Values estimated by a neural network:

Mn4Ag3PdRu4 [Pnma, no. 62] was studied in ML-DFT-PBEsol, where its predicted band gap equals 0.00 eV.
TiSi8N12 [Pm, no. 6] was studied in ML-DFT-r2SCAN, where its predicted band gap equals 2.31 eV.
Within ML-r2SCAN+U, ZrTcVO6 [P2_1/c, no. 14] is found to have a predicted band gap of 0.67 eV.
MgPt8Sb2 [Immm, no. 71] was studied in ML-DFT-r2SCAN, where its predicted band gap equals 0.00 eV.
TeS [R-3m] was studied in ML-optB86b-vdW, where its predicted band gap equals 0.00 eV.
Within ML-DFT-r2SCAN, C14H10Cl3NO4 [P-1, no. 2] is found to have a predicted band gap of 2.62 eV.
BaSr3SnPb3I16 [P-1, no. 2] was studied in ML-r2SCAN+rVV10, where its predicted band gap equals 2.73 eV.
Within ML-DFT-r2SCAN, HfTa6Sc2 [P-3m1] is found to have a predicted band gap of 0.00 eV.